A fitted model's guesses for real and hypothetical materials

AlAs(001)/HfN interface
functional: ML-r2SCAN with HSE06 band edges
remark: this method failed a lab check
electron barrier: 0.99 eV

3C-SiC(100)/PtSb interface
functional: ML-r2SCAN with HSE06 band edges
remark: this method failed a lab check
electron barrier: 0.72 eV

GaN(0001)/Y2In interface
functional: ML-r2SCAN with HSE06 band edges
remark: this method failed a lab check
electron barrier: 0.88 eV

diamond(111)/Ni2Ga3 interface
functional: ML-r2SCAN with HSE06 band edges
remark: this method failed a lab check
electron barrier: 4.33 eV

Si(111)/ZrC interface, with segregated Ca
functional: ML-r2SCAN with HSE06 band edges
remark: this method failed a lab check
electron barrier: 0.33 eV

CuAl on BAs(001)
functional: ML-r2SCAN with HSE06 band edges
remark: this method failed a lab check
electron barrier: 1.28 eV

SiGe(110)/ErAu2 interface
functional: ML-r2SCAN with HSE06 band edges
remark: this method failed a lab check; 4f levels left out
electron barrier: 0.66 eV

AlGaN2(0001)/La2Ni3 interface
functional: ML-r2SCAN with HSE06 band edges
remark: this method failed a lab check
electron barrier: 0.85 eV

Nb3Au2 on AlGaN2(000-1)
functional: ML-r2SCAN with HSE06 band edges
remark: this method failed a lab check
electron barrier: 1.96 eV

diamond(111)/CaSi interface
functional: ML-r2SCAN with HSE06 band edges
remark: this method failed a lab check
electron barrier: 3.92 eV

BAs(001)/V2C interface
functional: ML-r2SCAN with HSE06 band edges
remark: this method failed a lab check
electron barrier: 1.15 eV

ZnO(10-10)/Eu interface
functional: ML-r2SCAN with HSE06 band edges
remark: this method failed a lab check
electron barrier: -0.19 eV